Q: What does an ML model of a dielectric-dependent hybrid + spin-orbit coupling give for the β-AlGaO₃/β-AlₓIn₁₋ₓGaO₃ (x = 0.5) heterojunction (substrate: β-Al₀.₅Ga₁.₅O₃(010)) (remark: this method failed a lab check)?
A: The CBO (second layer relative to the first layer) is -1.30 eV.

Task: estimate the ML-HSE06 on a learned potential's paths result for Ca hopping between interstitial positions in CaSi₄O₉ (C2) (ion charge: 2, path: the easiest).
Answer: diffusion barrier 2.37 eV

Task: estimate the ML-r²SCAN result for an YAu contact to GaN(0001).
Answer: interface energy per unit area 0.63 J m⁻²

Task: estimate the ML-r²SCAN result for Y₀.₄₂Si₀.₃₃Ti₀.₂₅O₁.₇₉ glass (remark: a learned potential made the glass).
Answer: formation energy per atom -3.34 eV atom⁻¹

Task: estimate the ML-r2SCAN+U result for the (011) face of GeW₂O₇ (P2₁/c) (from the bulk band edges).
Answer: ionization potential (IP) 7.17 eV

Task: estimate the ML-r²SCAN result for Y₃Ir (C2/m).
Answer: intrinsic resistivity at 300 K 120 μΩ-cm

Task: estimate the ML-GGA-PBEsol result for YbNi₄BiTe₆ (P3̄m1).
Answer: intrinsic resistivity at 300 K 54 μΩ-cm

Task: estimate the ML-r²SCAN result for YB₂WC₂ (Cmce).
Answer: plasma frequency 3.80 eV